Learned estimates of DFT results for known or invented materials (not simulated directly):

Calculations on niobium diboride on a silicon(001) substrate, with interfacial Ca with ML-r2SCAN with HSE06 band edges (remark: this method failed a lab check) yield a barrier height Φ_Bn of 0.3 eV.